Ta5GaSi2 in P-4m2; ML-r²SCAN; interband ε_2 at 1.25 eV 29.7
Ti6WGa2 in P-62m; ML-r²SCAN; interband ε_2 at 1.25 eV 34.0
Co9Sn2Se in P4/mmm; ML-r²SCAN; interband ε_2 at 1.25 eV 36.2
Ce6Mg23As in Fm-3m; ML-r²SCAN; interband ε_2 at 1.25 eV 35.3
Zr3SnN in Cmcm; ML-r²SCAN; interband ε_2 at 1.25 eV 24.3
InHfTe2 in P-3m1; ML-r2SCAN+rVV10; interband ε_2 at 1.25 eV 13.5
Y3Sc2Cu10Rh5 in Immm; ML-r²SCAN; interband ε_2 at 1.25 eV 29.6
WNi4Ru in F-43m; ML-r²SCAN; interband ε_2 at 1.25 eV 58.6
YRhCo2 in I4/mmm; ML-r²SCAN; interband ε_2 at 1.25 eV 32.2
OsPd4Pt in P-6m2; ML-r²SCAN; interband ε_2 at 1.25 eV 49.5
PtAl5 in Cmmm; ML-r²SCAN; interband ε_2 at 1.25 eV 44.9
BaIrGeSb in Cmcm; ML-r2SCAN+rVV10; interband ε_2 at 1.25 eV 17.4
Ti4Ni3P8 in P-4m2; ML-r²SCAN; interband ε_2 at 1.25 eV 33.5
Pr2MgGe2 in P4/mbm; ML-r²SCAN; interband ε_2 at 1.25 eV 16.1
La2Ag3Zn in Pmm2; ML-r²SCAN; interband ε_2 at 1.25 eV 30.9
BaIn3BiPd15 in P4/mmm; ML-r²SCAN; interband ε_2 at 1.25 eV 35.8
Nb5Ga6Ni5 in P-62c; ML-r²SCAN; interband ε_2 at 1.25 eV 36.2
Sr2Tb3In3Rh2 in Amm2; ML-r²SCAN; interband ε_2 at 1.25 eV 25.1
YCuSb2Al in Pmmn; ML-r²SCAN; interband ε_2 at 1.25 eV 19.8
TiPdZn6 in Amm2; ML-r²SCAN; interband ε_2 at 1.25 eV 36.1
YFe5As2 in Immm; ML-r²SCAN; interband ε_2 at 1.25 eV 29.1
W6BBi2 in P-62m; ML-r²SCAN; interband ε_2 at 1.25 eV 31.5
ZnCo4Si7Sn3 in Imma; ML-r²SCAN; interband ε_2 at 1.25 eV 24.6
YNiIr7Pd16W7 in P212121; ML-r²SCAN; interband ε_2 at 1.25 eV 47.6